Formula, Symmetry, Functional, Shear elastic modulus [GPa]
AlY2Se, P63/mmc, ML-r²SCAN, 36.9
MgK2Si2O6, Fdd2, ML-r²SCAN+U, 29.0